1. Sr3ZnGa2 (Cmmm): ML-r2SCAN E_form -0.3 eV per atom
2. Mo2Al8Sn (C2/m, No. 12): ML-r2SCAN E_form -0.2 eV per atom